Rough figures, taken from calculations and perturbed at random

Q: What does approximate HSE06 give for Ca on La's site next to N on O's site in rhombohedral LaAlO3 (remark: the host may rearrange around Ca_La–N_O(+1))?
A: The transition level above valence band (+1/-1) is 1.64 eV.

Task: estimate the approximate HSE06 result for a single Ga atom replacing Si and the As-on-Si substitution side by side in alpha-quartz SiO2.
Answer: binding energy at E_F = the valence band's top 0.3 eV